Surrogate-model predictions

| Crystal | Theory | Remark | Interface separation energy [J/m^2] |
|---|---|---|---|
| Pm-3m TiRe(100) deposited on Pmn2_1 Te2SO7(010) | estimated r²SCAN+rVV10 | this method failed a lab check: work of separation | 1.5 |
| P-6m2 ZrTe(10-10) deposited on P-4m2 Si3Ge(110) [diamond structure (100)] | estimated r²SCAN+rVV10 | this method failed a lab check: work of separation | 0.8 |
| Fm-3m PmPo(100) deposited on P4_2/mnm IrO2(100) | estimated r²SCAN+rVV10 | - | 3 |
| I4/mcm Ta2B(001) deposited on P4/mmm BaNb4O6(100) | estimated r²SCAN+rVV10 | - | 4.3 |
| P6_3/mmc Cd(10-10) deposited on Pm-3m Ti3AlN(100) | estimated r²SCAN+rVV10 | - | 2.1 |
| Pm-3m MgPd(100) deposited on P4/nmm SrHBr(001) | estimated r²SCAN+rVV10 | this method failed a lab check: work of separation | 0.6 |
| P-6m2 MoP(10-11) deposited on Fddd InOF(101) | estimated r²SCAN+rVV10 | this method failed a lab check: work of separation | 1.6 |
| Pm-3m FeCo(110) on Fm-3m Cu(100) | estimated r²SCAN+rVV10 | - | 3.5 |
| F-43m GaP(110) deposited on P-3m1 ZrSe2(0001) | estimated r²SCAN+rVV10 | - | 0.2 |
| R-3c RhF3(01-12) deposited on R-3m MgB9N(0001) | estimated r²SCAN+rVV10 | - | 2.7 |
| Pmc2_1 AlInN2(010) [wurtzite (10-10)] deposited on I4/mcm CsN3(101) | estimated r²SCAN+rVV10 | - | 0.7 |
| I-43d Y2C3(110) deposited on C2/m Pt3Si(10-1) | estimated r²SCAN+rVV10 | - | 3.1 |
| Pmc21 ScAlN2(100) [wurtzite (11-20)] on P-3m1 CaMg2Bi2(10-11) | estimated r²SCAN+rVV10 | - | 1 |
| Fm-3m Cu(100) deposited on P2_13 RhSi(100) | estimated r²SCAN+rVV10 | - | 2.9 |
| Pmmn Cu3Al(100) deposited on P-31m PbSb2O6(10-11) | estimated r²SCAN+rVV10 | this method failed a lab check: work of separation | 1.8 |
| I4/mmm HfH2(101) deposited on Pbcn Mo2C(010) | estimated r²SCAN+rVV10 | - | 3.5 |
| R-3c LaAlO3(01-12) deposited on Pnma GdScO3(100) | estimated r²SCAN+rVV10 | - | 1.6 |
| F-43m YNiSb(110) deposited on R3c BiAlO3(11-20) | estimated r²SCAN+rVV10 | - | 2 |
| P6_3/mmc Re(0001) deposited on Pm-3m ZrIr3(111) | estimated r²SCAN+rVV10 | - | 6.2 |
| Pnma Sb2Se3(100) deposited on R3m BaTiO3(11-20) | estimated r²SCAN+rVV10 | - | 0.5 |
| R-3m Bi3Se4(0001) deposited on P2/c YTaO4(010) | estimated r²SCAN+rVV10 | this method failed a lab check: work of separation | 0.3 |
| P-6m2 TaN(10-10) deposited on Im-3m Mo(111) | estimated r²SCAN+rVV10 | - | 2.9 |
| Fd-3m Bi2Ru2O7(111) on Fm-3m Cs2PbCl6(111) | estimated r²SCAN+rVV10 | this method failed a lab check: work of separation | 1.2 |
| Pm-3m LaZn(110) deposited on F-43m TbNiSb(110) | estimated r²SCAN+rVV10 | this method failed a lab check: work of separation | 2.1 |